Approximate values from a learned model for possibly hypothetical materials (not first-principles results):

Formula	Space group	Theory	Longitudinal piezoelectric g constant maximised over direction [mV m/N]
Ag2MgSnS4	Pc	ML-r2SCAN+rVV10 and r2SCAN	122
B2AsP	I-42d	ML-r²SCAN	7
Ag2CdSnSe2S2	Fmm2	ML-r²SCAN	83
Sr3LaMn2W2O12	P1	ML-r2SCAN+U and HSE06	13
Y5V2O12	Pmn21	ML-r2SCAN+U and HSE06	21
NaZn4GaCu3O9	Pc	ML-r²SCAN	55
Ba4Sb2Te	I-42d	ML-r2SCAN+rVV10 and r2SCAN	28
Rb2Ca2(CO3)3	Amm2	ML-r²SCAN	17
CaCr2SnO6	P1	ML-r2SCAN+U and HSE06	29
CaAl4S7	Pmn2_1	ML-r²SCAN	91
ZnP2	Pna21	ML-r²SCAN	4
Er3AgSnS7	P6_3	ML-r²SCAN	92